{"formula": "SiTe2(01-11)/trigonal Si3N4(10-10) interface", "xc": "ML-r2SCAN+rVV10 with HSE06 band edges", "remark": "this method failed a lab check", "Schottky barrier to the conduction band [eV]": 4.29}
{"formula": "Fe3Si/Si(110), with Ca segregation", "xc": "ML-r²SCAN", "energy per unit interface area [J/m^2]": 1.56}
{"formula": "tetragonal YSi2(001)/Ir2P(100) stack", "xc": "ML-r2SCAN+rVV10", "remark": "this method failed a lab check", "work of separation W_sep [J/m^2]": 5.87}
{"formula": "CeO(TaO3)2", "sg": "C2/c", "xc": "ML-r2SCAN+rVV10", "heat of formation [eV atom⁻¹]": -3.30}
{"formula": "Al8O16S8ScY7", "sg": "Pna2_1, #33", "case": "vacancy on the O sublattice (V_{O})", "xc": "ML-HSE06", "remark": "further charges may be stable", "(1+/0) level relative to the valence band maximum [eV]": 2.38}
{"formula": "berlinite-structured AlPO4(10−12)/CuAu(101) interface", "xc": "ML-r2SCAN+rVV10 with HSE06 band edges", "Schottky barrier to the conduction band [eV]": 3.19}
{"formula": "Mg2PdSn", "sg": "F-43m, #216", "xc": "ML-r²SCAN", "elastic shear modulus [GPa]": 22.5}
{"formula": "Cr2Cs2F21HfTl", "sg": "Pc, #7", "xc": "ML-PBEsol", "elastic shear modulus [GPa]": 6.3}